Formula & Space group & Functional & Remark & Result \\
\hline
Ga₀.₅Al₀.₅P–Al₀.₉₃₇₅Ga₀.₀₆₂₅As₀.₁₂₅P₀.₈₇₅ heterointerface (substrate: GaP(001)) & - & ML-HSE06 with spin–orbit coupling & this method failed a lab check & electron barrier from the first layer into the second -0.28 eV \\
orthorhombic PbO(100)/cubic InP(110) interface & - & ML-r2SCAN+rVV10 with HSE06 band edges & - & valence offset (film less substrate) -0.28 eV \\
BaHfO₉Si₃ & P6̄c2 & ML-r2SCAN meta-GGA & - & energy of formation -3.32 eV/atom \\
amorphous (HfO₂)₀.₇₂(MgO)₀.₂₃(SiO₂)₀.₀₅ & - & ML-r2SCAN+rVV10 & a learned potential made the glass & density 8.14 g/cm³ \\
Pt₃Sn(111)/LaInO₃(100) stack & - & ML-r2SCAN+rVV10 with HSE06 band edges & - & electron barrier 2.03 eV \\
amorphous (HfO₂)₀.₇₆₅(Ta₂O₅)₀.₁₇₉(Bi₂O₃)₀.₀₅₆ & - & ML-r2SCAN+rVV10 & a learned potential made the glass & density 8.97 g/cm³ \\
AsBiS₃ & P1 & ML-r2SCAN+rVV10 & - & energy of formation -0.26 eV/atom \\
Zn₀.₂₅Cd₀.₇₅S₀.₃₁₂₅Te₀.₆₈₇₅–Zn₀.₂₅Cd₀.₇₅Se₀.₈₇₅Te₀.₁₂₅ heterointerface (substrate: CdSe₀.₆₈₇₅Te₀.₃₁₂₅(001)) & - & ML-HSE06 with spin–orbit coupling & this method failed a lab check & hole barrier from the first layer into the second 0.28 eV \\